# Approximate values from a learned model for materials that may not exist (not simulated directly)

| compound | symmetry | case | method | remark | result |
|---|---|---|---|---|---|
| junction between InAlSb (In content 87.5%) and InGaSb (In content 75%), strained to InP (001) | - | - | ML-HSE06 + spin-orbit coupling | this method failed a lab check | conduction band offset E$_{c}$(In$_{0.75}$Ga$_{0.25}$Sb) − E$_{c}$(In$_{0.875}$Al$_{0.125}$Sb) -0.06 eV |
| junction between ZnS and In$_{0.0625}$Al$_{0.8125}$Ga$_{0.125}$As$_{0.1875}$P$_{0.8125}$, strained to GaP (001) | - | - | ML-HSE06 + spin-orbit coupling | this method failed a lab check | conduction band offset E$_{c}$(In$_{0.0625}$Al$_{0.8125}$Ga$_{0.125}$As$_{0.1875}$P$_{0.8125}$) − E$_{c}$(ZnS) -0.38 eV |
| KMoSe2 | P63/mmc | - | ML-HSE06 | - | optical dielectric constant 8.6 |
| junction between KTaO$_{3}$ and Sr$_{0.5}$Pb$_{0.5}$Sn$_{0.75}$Ti$_{0.25}$O$_{3}$, strained to La$_{0.5}$Bi$_{0.5}$In$_{0.5}$Lu$_{0.5}$O$_{3}$ (001) | - | - | an ML model of a dielectric-dependent hybrid + spin-orbit coupling | this method failed a lab check | valence band offset E$_{v}$(KTaO$_{3}$) − E$_{v}$(Sr$_{0.5}$Pb$_{0.5}$Sn$_{0.75}$Ti$_{0.25}$O$_{3}$) -0.44 eV |
| Co(110) (Fm-3m)/AlN(10-10) (P6$_{3}$mc) stack | - | - | ML-r2SCAN+rVV10 with HSE06 band edges | this method failed a lab check | electron barrier height 2.95 eV |
| amorphous Te65Zn27N8 oxide | - | - | ML-r2SCAN | a learned potential made the glass | DC dielectric constant 18.0 |
| HfNV$_{2}$ | C222$_{1}$, #20 | - | ML-r2SCAN | - | estimated E$_{g}$ 0.00 eV |
| Ba(110) coating on ZnF$_{2}$(110) | - | - | ML-r2SCAN+rVV10 | this method failed a lab check | ideal work of separation (W$_{sep}$) 1.72 J/m2 |
| NaPNi2Te2 | P63/mmc | - | ML-r2SCAN | - | formation energy -0.43 eV per atom |
| CaNiO$_{2}$ | Pmmn, #59 | at 300 K | ML-r2SCAN+U | - | lattice thermal conductivity without isotope scattering 11.5 W m⁻¹ K⁻¹ |
| AgTe$_{2}$Y | R-3m, #166 | neutral Te vacancy, Te-rich | ML-r2SCAN+rVV10 | - | ΔE$_{f}$ 2.66 eV |
| Rb2LiBaCl5 | Cmc21 | - | ML-r2SCAN+rVV10 | - | effective mass (holes) 6.4 m0 |
| Br$_{6}$InMgRh | R-3m, #166 | - | ML-r2SCAN | - | high-frequency dielectric constant ε$_{∞}$ (r2SCAN) 4.73 |
| amorphous Ge$_{13}$S$_{5}$Se$_{78}$Te$_{4}$ | - | - | ML-r2SCAN | a learned potential made the glass | DC dielectric constant 8.5 |
| Ba$_{2}$S$_{6}$Tl$_{3}$U | C2/m, #12 | antisite Ba on the U sublattice | ML-HSE06 | further charges may be stable | (+/0) level relative to the valence band maximum 0.50 eV |
| Ta4As3 | C2/m | - | ML-r2SCAN+rVV10 | - | shear modulus μ 91 GPa |
| Zr2MoRh | P4/mmm | - | ML-PBEsol | - | bulk modulus B$_{0}$ 174 GPa |
| junction between GaAsSb (Sb content 6.25%) and SiSn (Sn content 6.25%), strained to In$_{0.54}$Al$_{0.46}$As (110) | - | - | ML-HSE06 + spin-orbit coupling | this method failed a lab check | valence band offset E$_{v}$(GaAs$_{0.9375}$Sb$_{0.0625}$) − E$_{v}$(Si$_{0.9375}$Sn$_{0.0625}$) 0.01 eV |
| monolayer GaS on Re(10-10) | - | - | ML-r2SCAN+rVV10 | - | energy per unit area to separate the interface into unrelaxed slabs 1.67 J/m2 |
| TiO$_{2}$(101) (I4$_{1}$/amd)/CuAlO$_{2}$(01-12) (R-3m) | - | - | ML-r2SCAN+rVV10 | this method failed a lab check | separation work 0.92 J/m2 |
| As$_{2}$CdS$_{4}$ | Cmc2$_{1}$, #36 | - | ML-r2SCANh | - | formation energy -0.28 eV per atom |
| Al$_{9}$CaPt$_{2}$ | I4$_{1}$/amd, #141 | - | ML-r2SCAN | - | bulk modulus B$_{0}$ 104 GPa |
| Dy2Hf2O7 | Fd-3m | (211) surface, from the bulk band edges | ML-r2SCAN | 4f levels left out | E$_{vac}$ − E$_{VBM}$ 5.40 eV |
| amorphous Ta84Nb9Hf7 oxide | - | - | ML-r2SCAN | a learned potential made the glass | DC dielectric constant 19.4 |
| GaSn$_{6}$Sr | Pn-3m, #224 | - | ML-r2SCAN | - | bulk modulus B$_{0}$ 44.8 GPa |
| crystalline Au3Cu on amorphous ZrO2 with 7 O/nm² between them | - | - | ML-r2SCAN | a learned potential made the glass | work per unit area to separate the interface without relaxation 2.59 J/m2 |
| SmScPt6(012) slab | Pmmm | - | ML-r2SCAN | - | r2SCAN E$_{ad}$(H$_{2}$O) -0.93 eV |
| Fm-3m Ca(111) on Immm RbO(011) | - | - | ML-r2SCAN+rVV10 | this method failed a lab check | separation work 0.17 J/m2 |
| ordered GeTe$_{0.25}$S$_{0.75}$ | P-1, #2 | N-on-S substitution | ML-HSE06 | further charges may be stable | (0/−) level relative to the valence band maximum 0.08 eV |
| Cu$_{3}$Ni$_{5}$S$_{12}$Ti$_{4}$ | C2, #5 | - | ML-r2SCAN | - | intrinsic resistivity at 300 K 141 uOhm cm |
| Ag$_{2}$Cu$_{7}$ | I4/mmm, #139 | - | ML-r2SCAN+rVV10 | - | bulk modulus B$_{0}$ 150 GPa |
| NbN–AlGaAs$_{2}$(110) interface | - | - | ML-r2SCAN | - | interfacial energy 0.52 J/m2 |